Estimates, from a fitted model

Columns: ML-estimated refractive index; ML-estimated Young's modulus [GPa]; ML-estimated atomic volume [Å³]; ML-estimated bulk modulus B [gigapascals]; ML-estimated thermal conductivity [W/(m K)]
BeCd2Se3 = 2.47, 59, 23.8, 63, 2.21
Fe0.3Ce0.7Pb0.4Co1.4O4 = 2.59, 153, 11.80, 150, 3.28
Zn(H2AsO4)2·2H2O = 1.59, 45.0, 9.91, 37, 1.63
FeTl3NaCl6 = 1.91, 23.5, 27.5, 22, 0.496
ordered Bi2Se1.5S1.5 = 4.33, 47.8, 26.5, 39, 0.81
Ca10Si3O14F4 = 1.67, 129, 13.00, 100, 2.52
MgP2Ge = 2.95, 87, 21.9, 71, 21.5
GaAsS4 = 2.34, 33.9, 23.6, 22, 2.74
FeCs3LiCl6 = 1.64, 22.1, 29.7, 19, 0.65
MgHo2B8O16 = 1.71, 189, 9.52, 150, 4.80
Mn3K2P2CO11 = 1.63, 82, 13.01, 72, 1.66
Mg2.62Fe0.38P2O8 = 1.59, 142, 11.44, 110, 3.70
LuCrTl2O6 = 2.55, 167, 12.39, 150, 1.92
Na8Si3O10 = 1.53, 81, 12.80, 61, 2.86
Ba0.217Sr0.38Ca0.31Mg0.093F2 = 1.45, 80, 15.12, 66, 1.68
Rh5Na3Se3S6 = 3.58, 79, 18.36, 70, 3.14